RuO2 (110)–monolayer α-In2Se3 (tetrahedral In down) interface by ML-r2SCAN+rVV10 → unrelaxed work of separation 0.40 J/m²
Mg2InCr3S8 [R-3m] by ML-r2SCAN → hole mass 3.07 m_e